Neural-network predictions for real and hypothetical materials.

formula, symmetry, system, theory, remark, result
orthorhombic Sr₂ZnS₃, No. 62, Al_Zn, ML-HSE, further charges may be stable, charge-state transition level (+1/0) referenced to the VBM 3.2 eV
non-crystalline Ca₀.₅₅Ti₀.₄₅O₁.₄₅, -, -, ML-r2SCAN with HSE06's shift, a learned potential made the glass; this method failed a lab check, estimated E_g (Tauc) 4.7 eV
Sn3GeTe4, P213, -, ML-HSE, -, ε_∞ 25
monoclinic YBS₃O₁₂, No. 15, Mg_Y, ML-DD-RSH-CAM, further charges may be stable, charge-state transition level (0/-1) referenced to the VBM 2.9 eV